Machine-learning estimates for possibly hypothetical materials (not first-principles results):

[ML-r²SCAN+D3] amorphous Ga–Ge–Te–S (14 at.% Ga, 41 at.% Ge, 34 at.% Te and 11 at.% S) (remark: a learned potential made the glass): predicted band gap excluding tail states = 1.2 eV
[ML-r2SCAN] amorphous Ta₀.₅₅Sr₀.₂₅Si₀.₂Ox (remark: a learned potential made the glass): predicted E_gap (incl. tail states) = 3.9 eV
[ML-r²SCAN+D3] amorphous Ge–Si–As (12 at.% Ge, 9 at.% Si and 79 at.% As) (remark: a learned potential made the glass): predicted band gap excluding tail states = 1.4 eV
[ML-HSE06] amorphous Ge–As–Te (32 at.% Ge, 9 at.% As and 59 at.% Te) (remark: a learned potential made the glass): predicted band gap excluding tail states = 1.3 eV
[ML-r²SCAN+D3] amorphous Si–As–Se (9 at.% Si, 31 at.% As and 60 at.% Se) (remark: a learned potential made the glass): predicted band gap excluding tail states = 1.9 eV
[ML-r2SCAN] amorphous Ta42Y37Si21 oxide (remark: a learned potential made the glass): predicted E_gap (incl. tail states) = 4.0 eV
[ML-HSE06] amorphous Ge37Ga34Te22Se7 (remark: a learned potential made the glass): predicted band gap excluding tail states = 1.7 eV
[ML-r2SCAN] amorphous Al-Si-Sr-O-N (cation ratio Al:Si:Sr = 50:40:10, N/(N+O) = 0.06) (remark: a learned potential made the glass): predicted E_gap (incl. tail states) = 3.8 eV
[ML-r²SCAN+D3] amorphous Ga–Ge–As–S (7 at.% Ga, 16 at.% Ge, 20 at.% As and 57 at.% S) (remark: a learned potential made the glass): predicted band gap excluding tail states = 2.0 eV
[ML-r2SCAN] amorphous Si-Mg-La-O-N (cation ratio Si:Mg:La = 70:20:10, N/(N+O) = 0.38) (remark: a learned potential made the glass): predicted E_gap (incl. tail states) = 3.3 eV
[ML-HSE06] amorphous Ta₀.₃₅Si₀.₃₄Al₀.₂₄Ti₀.₀₇Ox (remark: a learned potential made the glass): predicted E_gap (incl. tail states) = 4.6 eV
[ML-r²SCAN+D3] amorphous Sb16Ga4Se80 (remark: a learned potential made the glass): predicted band gap excluding tail states = 1.1 eV
[ML-r²SCAN+D3] amorphous Ga–Ge–Te–Se (10 at.% Ga, 10 at.% Ge, 53 at.% Te and 27 at.% Se) (remark: a learned potential made the glass): predicted band gap excluding tail states = 1.1 eV
[ML-r²SCAN+D3] amorphous Ga–Sb–Se (6 at.% Ga, 8 at.% Sb and 86 at.% Se) (remark: a learned potential made the glass): predicted band gap excluding tail states = 1.3 eV
[ML-r2SCAN] amorphous Ge68Y21Ta11 oxynitride with 5% N (remark: a learned potential made the glass): predicted E_gap (incl. tail states) = 3.5 eV
[ML-HSE06] amorphous germanium dioxide (remark: a learned potential made the glass): predicted E_gap (incl. tail states) = 4.8 eV
[ML-HSE06] amorphous As–Te–S (20 at.% As, 33 at.% Te and 47 at.% S) (remark: a learned potential made the glass): predicted band gap excluding tail states = 1.8 eV
[ML-r²SCAN+D3] amorphous Sb19Ge31Si9Te41 (remark: a learned potential made the glass): predicted band gap excluding tail states = 1.0 eV
[ML-HSE06] amorphous Ta₀.₅₅Si₀.₄₅Ox (remark: a learned potential made the glass): predicted E_gap (incl. tail states) = 5.0 eV
[ML-r2SCAN] amorphous scandium lanthanum oxide (La/(Sc+La) = 0.41) (remark: a learned potential made the glass): predicted E_gap (incl. tail states) = 3.9 eV
[ML-HSE06] amorphous Se43La30Al27 oxynitride with 15% N (remark: a learned potential made the glass): predicted E_gap (incl. tail states) = 4.1 eV
[ML-HSE06] amorphous Ta44Si41Y11Sc4 oxynitride with 40% N (remark: a learned potential made the glass): predicted E_gap (incl. tail states) = 3.4 eV
[ML-HSE06] amorphous As72S28 (remark: a learned potential made the glass): predicted band gap excluding tail states = 1.9 eV
[ML-HSE06] amorphous Si24Ge10Te66 (remark: a learned potential made the glass): predicted band gap excluding tail states = 1.6 eV